Estimates, from a fitted model

# ML-estimated bulk modulus [gigapascals]
GaIrGe3: 122
Sm₀.₉₉Tm₀.₀₁: 37.5
Ba₀.₄₂Zr₄Ge₃.₆₆Sb₈.₃₄: 78
MnN₃: 44.7
BaSGe: 44.5
Na2Ag6B2O7: 65
Er₀.₇₅Y₀.₂₅PO₄: 149
PrCuO₃: 164
Ga₅Ni₁₉P₁₂: 167
Ti₂Ni₂₁B₆: 227
HoSBr: 26.2
K3Mg2Br3NCl: 24.9
In₂Hg: 43.3
LaSeClO₃: 58
NbC₀.₅B₀.₅: 280
KFeSi₂O₆: 70